Machine-learning estimates, not calculations

Compound	Space group	System	Functional	Remark	Result
corundum (Al2O3)	-	Ga on Al's site next to Li on Al's site	estimated HSE06	shallow levels aren't counted	location of ε(+1/0) above the valence band edge 0.76 eV
zinc-blende GaSb	-	nearest-neighbour pair of As substituting for Sb and Mo on the Ga sublattice	estimated HSE06	shallow levels aren't counted	E(+1/0) − E_VBM 0.33 eV
WS2	P63/mmc	interstitial As, q = +1, bulk 2H	ML-estimated HSE06	-	hopping barrier for long-range diffusion 0.91 eV
HfO2	Pca21	interstitial Li beside F substituting for O	ML-predicted HSE06	shallow levels aren't counted	transition level above valence band (0/-2) 5.42 eV